Please note that all values here are machine-learned estimates of the indicated method's results, not actual calculations or measurements. Some random noise has been added.

Question: For the 1NN complex of an interstitial Cl atom with a single Cu interstitial in wurtzite BeO (remark: all defects neutral), what is the pairwise binding energy in ML-HSE06? Answer: 4.4 eV.
This section concerns a defect pair in monolayer WS2 with Ge on the W sublattice next to a single Fe adatom, whose defect-pair binding energy (all species neutral, positive for attraction) in ML-HSE06 is 4.30 eV.
The short answer is that the ML-HSE06 neutral-pair binding energy (positive when the pair is more stable than its separate neutral parts) for a vacancy on the Be sublattice and H on the O sublattice in adjacent positions in the wurtzite BeO lattice is about 2.6 eV.
[ML-HSE06] The neutral binding energy (referenced to the two isolated neutral defects, positive if pairing is favoured) for Sr substituting for Zr adjacent to the W-on-Zr substitution in monoclinic ZrO2 is about 1.98 eV.
For C on the Hf sublattice and As on the O sublattice on neighbouring sites in HfO2 (Pca21), the binding energy (drop in energy from two distant neutral defects to one neutral pair) expected from ML-HSE06 is about 2.46 eV.
Based on ML-HSE06, the defect-pair binding energy (all species neutral, positive for attraction) for ZnO (P63mc) containing one Sb atom in place of a host O atom and Bi substituting for O as nearest neighbours is estimated at 1.2 eV.
